# Approximate values from a learned model for materials that may not exist (not calculations)

With ML-r²SCAN, we obtain for Ti₇MnGa₂CoRh₅ (space group R3m, no. 160) an ε_2^inter(0.5 eV) of 44.
With ML-r²SCAN, we obtain for AuAgIn (space group Ima2) an ε_2^inter(0.5 eV) of 98.
With ML-r²SCAN, we obtain for NdRhSb3 (space group I4mm) an ε_2^inter(0.5 eV) of 46.
Calculations on Zr₂Pd (space group I4/mmm, no. 139) with ML-r²SCAN yield an ε_2^inter(0.5 eV) of 35.
With ML-r²SCAN, we obtain for La₄Te₂In₅ (space group P2/m, no. 10) an ε_2^inter(0.5 eV) of 51.
With ML-r²SCAN, we obtain for Sc₂B₃ (space group I4̄2m, no. 121) an ε_2^inter(0.5 eV) of 28.
With ML-r²SCAN, we obtain for Lu2HfTa2Zn2Cr (space group P2) an ε_2^inter(0.5 eV) of 53.
With ML-r²SCAN, we obtain for CaRh2Au9 (space group P6/mmm) an ε_2^inter(0.5 eV) of 66.
With ML-r²SCAN, we obtain for Ti₂Ru₅ZnAu₂ (space group P4/mbm, no. 127) an ε_2^inter(0.5 eV) of 74.
With ML-r²SCAN, we obtain for Hf₅Co₄Zn (space group P4/mmm, no. 123) an ε_2^inter(0.5 eV) of 43.
Calculations on AlAu₆In₂ (space group C2/m, no. 12) with ML-r²SCAN yield an ε_2^inter(0.5 eV) of 98.
Calculations on Zr₂Te₃Ir (space group P6₃/mmc, no. 194) with ML-r²SCAN yield an ε_2^inter(0.5 eV) of 27.
Calculations on Ca₂IrYZn (space group Imm2, no. 44) with ML-r²SCAN yield an ε_2^inter(0.5 eV) of 53.
Calculations on La₂Ba₃Ru₂ (space group C2/m, no. 12) with ML-r²SCAN yield an ε_2^inter(0.5 eV) of 43.
Calculations on MgCoZn11 (space group C2/m) with ML-r²SCAN yield an ε_2^inter(0.5 eV) of 102.
Calculations on YMn₂Nb₃B₆ (space group P4/mmm, no. 123) with ML-r²SCAN yield an ε_2^inter(0.5 eV) of 52.
Calculations on YNi₂In₅ (space group Immm, no. 71) with ML-r²SCAN yield an ε_2^inter(0.5 eV) of 43.
With ML-r²SCAN, we obtain for La₃Pd₇Ga₄ (space group C2/m, no. 12) an ε_2^inter(0.5 eV) of 77.
With ML-r²SCAN, we obtain for La₁₈Zn₂PtAu₃ (space group P1̄, no. 2) an ε_2^inter(0.5 eV) of 99.
Calculations on Ag₄Sb₃S₈ (space group P3m1, no. 156) with ML-r²SCAN yield an ε_2^inter(0.5 eV) of 13.
Calculations on Cu5Sn12Au5 (space group R-3m) with ML-r²SCAN yield an ε_2^inter(0.5 eV) of 143.
Calculations on Mo3AuC (space group Pm-3m) with ML-r²SCAN yield an ε_2^inter(0.5 eV) of 62.
With ML-r²SCAN, we obtain for Ta₂Al₉Tc (space group Pmmm, no. 47) an ε_2^inter(0.5 eV) of 29.
Calculations on Zn₃TaAl₄ (space group Immm, no. 71) with ML-r²SCAN yield an ε_2^inter(0.5 eV) of 38.
With ML-r²SCAN, we obtain for TaRh₆Sn (space group P4/mmm, no. 123) an ε_2^inter(0.5 eV) of 41.
Calculations on V₅CrC₂ (space group Immm, no. 71) with ML-r²SCAN yield an ε_2^inter(0.5 eV) of 68.
With ML-r²SCAN, we obtain for Ca₄Al₅V₁₂Zn₇Pt₈ (space group P1̄, no. 2) an ε_2^inter(0.5 eV) of 54.
With ML-r²SCAN, we obtain for TiV₆Al (space group P4/mmm, no. 123) an ε_2^inter(0.5 eV) of 80.
Calculations on Sr₂Fe₅Sb₂P₂Rh₅ (space group P3̄m1, no. 164) with ML-r²SCAN yield an ε_2^inter(0.5 eV) of 40.
Calculations on Ni₂SiIn (space group Fmm2, no. 42) with ML-r²SCAN yield an ε_2^inter(0.5 eV) of 47.
Calculations on Ba₂Cu₄Zn₃Ga (space group P4̄m2, no. 115) with ML-r²SCAN yield an ε_2^inter(0.5 eV) of 81.
With ML-r²SCAN, we obtain for ScPt₄Cu (space group C2/m, no. 12) an ε_2^inter(0.5 eV) of 65.